Estimates, from a fitted model

For each compound: ML-estimated energy gap [eV]; ML-estimated bulk modulus [GPa]; ML-estimated Debye temperature [kelvin]; ML-estimated volume per atom V₀ [Å³]; ML-estimated static dielectric constant
Sr2V2Os2O11 = 0.66, 84, 340, 13.34, 18
NaCu1.4Fe0.6Se2 = 1.12, 39.5, 200, 20.4, 13
Zn0.85S0.83Ga0.17P0.15 = 2.74, 74, 340, 19.87, 10
Cs2Hg3O4 = 2.69, 32.3, 130, 22.0, 10
Si0.17TeSn0.83 = 0.43, 32.6, 180, 31.1, 80
K1.2Tl0.8SnAu2S4 = 2.22, 20.9, 140, 26.2, 14
Cs0.7K0.3PbB3O7 [Pna21] = 2.92, 51, 310, 13.63, 9
CaH2O1.96S0.04 = 6.21, 33.1, 400, 10.99, 7.7
GeS0.66Se0.34 = 1.43, 38.7, 250, 21.2, 21
Rb2VAgTe0.2Se3.8 = 1.37, 18.3, 150, 30.8, 9
PS3 = 2.88, 9.8, 200, 25.3, 5.7
Mg2TaN3 = 2.44, 174, 540, 10.61, 49
NbSmTe2O8 [Pbca] = 3.46, 62, 330, 14.57, 32
SrMnH9 [P63/mmc] = 2.67, 32.2, 430, 9.01, 9
Se0.1S0.9Pt = 0.99, 134, 240, 18.31, 14
K2FeO2 = 2.16, 40.0, 290, 18.50, 9
NaEuPS4 = 2.36, 29.0, 240, 24.0, 9
RbScF4 = 9.03, 48.8, 350, 16.25, 7.8
KAgBr2 = 3.63, 22.8, 160, 29.1, 8
VZnBiO5 = 2.47, 63, 320, 13.74, 16
Mg2ReO4 [Fd-3m] = 1.52, 142, 510, 10.90, 9
Cs3Y2Sb3O12 = 3.87, 76, 340, 17.00, 12
Nb12Ge0.1Mo0.9S33 [C2] = 1.10, 43.5, 290, 21.5, 17
Na2PtCl6 = 2.00, 17.4, 180, 23.8, 5.9
Na2Cu2GeSe4 = 1.79, 34.4, 220, 22.5, 12
Rb0.5K0.5Cr5S8 [C2/m] = 1.10, 67, 350, 18.50, 14
Ba2GeSe2S2 = 2.67, 32.2, 200, 28.9, 12
SnTlS2 = 1.52, 25.6, 160, 25.9, 39
Ba3B3N5 = 3.24, 63, 270, 17.50, 12
La0.01Nd0.99O4V = 3.59, 113, 390, 14.42, 12
Tm4Si2S2.9Bi0.1O7 = 3.33, 124, 390, 14.21, 14
SrLa2Re3O10 = 0.99, 148, 400, 13.03, 24